Estimated by a model fitted to DFT

Task: estimate the ML-r2SCAN+rVV10 result for RuO2 (110) on SrSn (010).
Answer: interfacial work of separation 1.91 J m⁻²

Task: estimate the ML-r2SCAN+rVV10 result for P63/mmc NiSb(0001) on Cmcm BaZnOS(110) (remark: this method failed a lab check: work of separation).
Answer: interfacial work of separation 1.73 J m⁻²

Q: What does ML-r2SCAN+rVV10 give for Pnma Ni2Si(101) on P4/nmm HfSiS(001)?
A: The interfacial work of separation is 1.26 J m⁻².

Task: estimate the ML-r2SCAN+rVV10 result for ScPtSb (100) on Cu2HgSiTe4 (001).
Answer: interfacial work of separation 1.29 J m⁻²

Q: What does ML-r2SCAN+rVV10 give for GeS (001) on tetragonal GeO2 (100)?
A: The interfacial work of separation is 0.42 J m⁻².

Task: estimate the ML-r2SCAN+rVV10 result for Pm-3m CoAl(100) on P4/mmm BaNb4O6(001).
Answer: interfacial work of separation 2.53 J m⁻²

Task: estimate the ML-r2SCAN+rVV10 result for Al (111) in contact with α-cristobalite-type SiO2 (101) (remark: this method failed a lab check: a work of adhesion's change between two substrates).
Answer: interfacial work of separation 0.26 J m⁻²

Q: What does ML-r2SCAN+rVV10 give for Rh (001) in contact with TiSi-terminated Ti5Si3 (0001) (remark: this method has passed no lab check, and failed one on pairs that react)?
A: The interfacial work of separation is 5.25 J m⁻².

Q: What does ML-r2SCAN+rVV10 give for C2 Ni5Ge3(110) on C2/m Ga2O3(100) (remark: this method failed a lab check: work of separation)?
A: The interfacial work of separation is 0.9 J m⁻².

Q: What does ML-r2SCAN+rVV10 give for Pt2Si3 (0001) on ZrC (100)?
A: The interfacial work of separation is 2.93 J m⁻².

Q: What does ML-r2SCAN+rVV10 give for TiN (100) on hexagonal NbN (10-11)?
A: The interfacial work of separation is 2.63 J m⁻².

Q: What does ML-r2SCAN+rVV10 give for Au2O3 (010) on SnWO4 (010)?
A: The interfacial work of separation is 1.14 J m⁻².

Q: What does ML-r2SCAN+rVV10 give for Ti3AlC (111) on TaMoN (001)?
A: The interfacial work of separation is 2.85 J m⁻².

Task: estimate the ML-r2SCAN+rVV10 result for Cu3Au(111) on TiB(101) (FeB structure) (remark: this method has passed no lab check, and failed one on pairs that react).
Answer: interfacial work of separation 3.01 J m⁻²

Task: estimate the ML-r2SCAN+rVV10 result for I4/mcm Mo2B(101) on R3m GeTe(11-20) (remark: this method failed a lab check: work of separation).
Answer: interfacial work of separation 2.67 J m⁻²

Q: What does ML-r2SCAN+rVV10 give for Pnnm NiSb2(101) on P4/nmm PrOBr(001) (remark: this method failed a lab check: work of separation)?
A: The interfacial work of separation is 0.24 J m⁻².

Task: estimate the ML-r2SCAN+rVV10 result for LaNbO4 (110) on MgO (100).
Answer: interfacial work of separation 0.65 J m⁻²

Task: estimate the ML-r2SCAN+rVV10 result for Hf2S (0001) on Sn (101).
Answer: interfacial work of separation 3.26 J m⁻²

Q: What does ML-r2SCAN+rVV10 give for Fm-3m Co2FeAl(100) on F-43m ZnTe(110) (remark: this method failed a lab check: work of separation)?
A: The interfacial work of separation is 1.83 J m⁻².

Task: estimate the ML-r2SCAN+rVV10 result for SiTe2 (10-10) on ZrNi3 (10-10).
Answer: interfacial work of separation 2.71 J m⁻²

Q: What does ML-r2SCAN+rVV10 give for KInTe2 (110) on Hf2N2S (01-11)?
A: The interfacial work of separation is 0.42 J m⁻².

Q: What does ML-r2SCAN+rVV10 give for Pmmn CuTe(001) on Pnma Ca3SiO(110) (remark: this method failed a lab check: work of separation)?
A: The interfacial work of separation is 0.96 J m⁻².

Q: What does ML-r2SCAN+rVV10 give for tetragonal MoO2 (101) on HfMo2 (110)?
A: The interfacial work of separation is 4.1 J m⁻².

Q: What does ML-r2SCAN+rVV10 give for InTe (111) on Hf5Si3 (0001)?
A: The interfacial work of separation is 3.05 J m⁻².